Estimated by a model fitted to DFT

Crystal; Space group; System; Theory; Remark; Result
α-Al2O3; R-3c; Si on Al's site next to interstitial K; ML-HSE06; -; association energy for (Si_{Al}–Kᵢ) (q = -2) formed from Si_{Al} (q = -1) + Kᵢ (q = -1) (energy cost of separating the pair) 2.37 eV
germanium; -; interstitial Au diffusion, charge state -1; ML-predicted r²SCAN; -; migration barrier 0.61 eV
ordered Hf₀.₅Zr₀.₅O₂; Pc; Cr in an interstitial position complexed with a W substitutional on Hf (Crᵢ–W_{Hf}), chemically ordered alloy; ML-predicted HSE06; shallow levels aren't counted; E(+/0) - E_VBM 3.72 eV
orthorhombic disilicon dinitride oxide; -; interstitial Ga diffusion, charge state 0; ML-predicted r²SCAN; -; migration barrier 0.68 eV